None of the values below was calculated or measured; each is a machine-learned estimate of what the named method would yield. Some random noise has been added.

The ML-HSE06 result for the pair binding energy (neutral charge states, negative if unbound) of Au at a site normally held by C with the Li_i defect as its nearest neighbour in C (Fd-3m) is 3.0 eV.
In ML-HSE06, the pairing energy (isolated neutral defects minus neutral pair, positive if bound) associated with a single Mo vacancy next to the Ge-on-Mo substitution in bulk 2H-MoS2 is 0.92 eV.
The table lists the ML-HSE06 complex binding energy (sum of the two neutral formation energies minus that of the neutral pair) for the Pt_i defect next to the Na_Zn substitutional defect in zinc-blende ZnS as about 2.8 eV.
Evaluating the neutral binding energy (referenced to the two isolated neutral defects, positive if pairing is favoured) for the nearest-neighbour configuration of the N-on-O substitution and an extra Cu atom between lattice sites in Ga2O3 with ML-HSE06 gives 3.0 eV.
In the ML-HSE06 description of bulk 2H-MoS2 containing Ni occupying one Mo site and a single vanadium interstitial as nearest neighbours, the defect binding energy (pair and separate parts all uncharged, positive means bound) is 5.03 eV.
The pair stabilization energy (energy saved by combining two neutral defects into a neutral complex) obtained with ML-HSE06 for a pair of adjacent defects in quartz-type GeO2 comprising an interstitial Cr atom and a single P atom replacing Ge is 0.70 eV.
Turning to the nearest-neighbour configuration of the Cr_W substitutional defect and the S adatom in monolayer WSe2, the ML-HSE06 binding energy (neutral pair relative to its separate neutral parts, positive if bound) amounts to 0.63 eV.
With ML-HSE06, the neutral-pair binding energy (positive when the pair is more stable than its separate neutral parts) for rhombohedral LaAlO3 with a single Sn atom replacing La sitting right next to interstitial Ag is about 2.67 eV.
ML-HSE06 puts the neutral-pair binding energy (positive when the pair is more stable than its separate neutral parts) for the 1NN complex of an extra Nb atom between lattice sites with the Al_N substitutional defect in Si2N2O at 3.8 eV.
The pairing energy (isolated neutral defects minus neutral pair, positive if bound) obtained with ML-HSE06 for one C atom in place of a host O atom and the Pd-on-Ti substitution side by side in anatase TiO2 is 1.5 eV.
In this work, the defect binding energy (pair and separate parts all uncharged, positive means bound) for a single As atom replacing O with the Sc-on-Al substitution as its nearest neighbour in Al2O3 (C2/m) at the ML-HSE06 level is -0.3 eV.
The pair binding energy for the 1NN complex of P on the Zn sublattice with one Cl atom in place of a host S atom in zinc-blende ZnS (remark: all defects neutral), according to ML-HSE06, is 1.5 eV.
[ML-HSE06] The pair binding strength (energy by which the neutral pair lies below its separate neutral constituents) for Sb occupying one Se site with Mn occupying one W site as its nearest neighbour in monolayer WSe2 is about 1.14 eV.
Going by ML-HSE06, the defect-pair binding energy for orthorhombic Si2N2O containing the V_N defect and Al occupying one Si site as nearest neighbours (remark: all defects neutral) should be 3.0 eV.
With exchange and correlation described by ML-HSE06, the pair binding energy (energy of the isolated neutral defects minus that of the neutral pair) for the Mo_i defect next to an interstitial Mo atom in bixbyite In2O3 is about 1.3 eV.
The ML-HSE06 value of the pair stabilization energy (energy saved by combining two neutral defects into a neutral complex) for an extra Sc atom between lattice sites immediately neighbouring the H_Se substitutional defect in bulk 2H-WSe2 is 2.0 eV.
We report the ML-HSE06 defect-pair binding energy (all species neutral, positive for attraction) for an empty O lattice site in the first coordination shell of interstitial Au in CeO2 as about 3.6 eV.
With ML-HSE06, the defect-pair binding energy for N at a site normally held by C with a single Pd interstitial as its nearest neighbour in 4H-SiC (remark: all defects neutral) is about 2.2 eV.
